Within ML-r2SCAN+rVV10, GaGeAsTe in R3m, #160 (300 K) is found to have a thermal-conductivity-weighted median phonon lifetime of 42 ps.
Within ML-r2SCAN, BaSiIrO6 in P312 (at 300 K) is found to have a thermal-conductivity-weighted median phonon lifetime of 10 ps.
Gd2Cu(SO4)2(OH)4 in C2/m, #12 (300 K) was studied in ML-r2SCAN, where its thermal-conductivity-weighted median phonon lifetime equals 6 ps.
InF3 in P4/nmm, #129 (300 K) was studied in ML-r2SCAN, where its thermal-conductivity-weighted median phonon lifetime equals 2.4 ps.